Estimates, from a fitted model

Columns: ML-estimated bulk modulus K [gigapascals]; ML-estimated thermal conductivity λ [W m⁻¹ K⁻¹]
Sb3Se4, 29.8 0.9
FePSe, 130 13
selenium hexafluoride (SeF6), 6.9 1.5
Li0.99Rb0.01CrO2, 156 6.0
K2Ga2P2O7, 41.1 2.1
AlTlCu4Sn2Te8, 41.6 1.4
Hg2(H4RuO6)(H6RuO6)·2H2O, 34.4 1.1
TiCuGe3O9, 105 3.5
Ti3Si0.62Ge0.38C2, 174 33
KCa4Ba3Ni3As7O28, 70 2.3
Rb2SCl6, 16.0 0.8
Co3Ge, 192 25
GdO, 150 16
Hf4Fe2O, 175 3.2
rhombohedral ZnPbI6 (zinc lead iodide) [No. 148], 12.3 0.50
AsI, 14.6 1.2
PrGe3Cu, 88 20
Ga2Fe3Si3O12, 175 3.8
HoMgAs (holmium magnesium arsenide), 70 8
Al6P (aluminum phosphide), 81 34
Zr3ZnP6O22, 89 3.7
intermetallic Ti0.96V0.04, 103 17
LaMgNb3O10, 141 1.6
In1.9Sc0.1O3, 178 7.5
LaSi2O5, 91 3.1
EuSeO4, 76 3.4
La2Pr, 28.1 9
AsPt, 154 20
B0.6La1.4O3, 126 3.2
cubic Fe0.8958Mn0.0471O (iron manganese oxide) [No. 225], 161 5.0
Co0.89Fe0.11S (cobalt iron sulfide), 102 4.3
HfC0.7736B0.1934, 233 38